ML estimates (not calculations):

[ML-r²SCAN+rVV10] Mg3Na14Si7Te2Se22 (space group P4/nmm): isotope-pure κph at T = 300 K, averaged over directions (BTE, r2SCAN) = 0.52 W/(m K)
[ML-r²SCAN+rVV10 with HSE06 band edges] 1L-GaTe on a Ta(110) electrode (remark: this method failed a lab check): Schottky barrier to the conduction band = 0.71 eV